Read every value below as a machine-learned estimate of what the stated method would give, not as a calculation or measurement. Some random noise has been added.

For the As_Si substitutional defect at an interface site in the ErSi (CrB type)/SiGe(100) stack (remark: an idealized interface), the ML-estimated r²SCAN segregation energy per dopant atom is about -2.3 eV.
The ML-estimated r²SCAN value of the energy of segregation (dopant at the optimal interface site minus dopant in the semiconductor) for nitrogen substituting for Si at the interface that Si3Ge(001) forms with a-Y2Zr2O7 (remark: an idealized interface; a learned potential made the glass) is -2.2 eV.
For the sulfur-on-Si substitution at the interface of SiGe(110) with an overlayer of V (bcc) (remark: an idealized interface), the ML-estimated r²SCAN interfacial segregation energy (energy at the preferred interface site, taking the semiconductor interior as zero) is -3.25 eV.
The predicted segregation energy (minimum dopant energy over interface sites minus its energy within the semiconductor) for substitutional zinc on the Si site at the Si(110) face beneath a layer of Cr3Ga (remark: an idealized interface), using ML-estimated r²SCAN, is -1.56 eV.
The table lists the ML-estimated r²SCAN segregation energy (final minus initial energy as the dopant leaves the semiconductor interior for the best interface site) for germanium on the Si sublattice at the interface that Si(111) forms with TiB2 (AlB2 type) (remark: an idealized interface) as about 0.2 eV.
Here the solute segregation energy (energy with the dopant at its preferred interface site less that with it in the semiconductor) for the nitrogen interstitial located at the Si(111)/PtSn boundary (remark: an idealized interface) is given by ML-estimated r²SCAN as -1.53 eV.
Checked the ML-estimated r²SCAN segregation energy (minimum dopant energy over interface sites minus its energy within the semiconductor) for one chlorine atom in an interstitial position at the boundary between Si(100) and a film of TiRu (remark: an idealized interface) and got about -3.87 eV.
Based on ML-estimated r²SCAN, the minimum segregation energy (interface minus semiconductor interior, at the most favourable site) for a single nitrogen interstitial sitting between the Mo3Ge film and the Ge(100) surface (remark: an idealized interface) is estimated at -2.60 eV.
For bismuth on a host lattice site placed at the V3Ge (relaxed from COD 1538974)-on-Si(110) interface (remark: an idealized interface), ML-estimated r²SCAN gives the segregation energy (dopant energy at the best interface site minus that inside the semiconductor) as about -0.8 eV.
The ML-estimated r²SCAN data give the segregation energy (minimum dopant energy over interface sites minus its energy within the semiconductor) for interstitial fluorine at the plane of contact between CaGe (CrB type) and Si(110) (remark: an idealized interface) as -3.55 eV.
For the best-site segregation energy (interface minus semiconductor interior) of the TaRh3 (relaxed from COD 1537859)/Si(100) interface with substitutional zinc on the Si site (remark: an idealized interface), ML-estimated r²SCAN yields -1.8 eV.
Evaluating the best-site segregation energy (interface minus semiconductor interior) for the Yb3Si5 (AlB2 type with ordered vacancies)/Ge(100) interface with one molybdenum atom in an interstitial position (remark: an idealized interface) with ML-estimated r²SCAN gives -2.3 eV.
The value we adopt for the ML-estimated r²SCAN interface segregation energy (lowest-energy interface site minus semiconductor bulk site) of a single oxygen interstitial sitting between the a-B0.9Hf0.1O1.55 film and the Si(100) surface (remark: an idealized interface; a learned potential made the glass) is about -1.1 eV.
This section concerns interstitial chlorine at the Hf3Ge2/Si(100) interface (remark: an idealized interface), whose segregation energy (negative when the best interface site is more stable than a site inside the semiconductor) in ML-estimated r²SCAN is -3.5 eV.
In the ML-estimated r²SCAN description of an interstitial gold atom at the interface of SiGe(100) with an overlayer of ScSi (CrB type) (remark: an idealized interface), the interface segregation energy is -2.83 eV.
Estimated dopant segregation energy (positive if the dopant prefers the semiconductor interior to every interface site) for a single phosphorus atom replacing Si sitting between the a-SnO2 film and the Si(100) surface (remark: an idealized interface; a learned potential made the glass) (ML-estimated r²SCAN): -0.4 eV.
